# Predictions of a model fitted to DFT for known or invented materials (not simulated directly)

[ML-r2SCAN meta-GGA] tetragonal BCaPd2Pt in P4/mmm: intrinsic resistivity at 300 K = 28 uOhm cm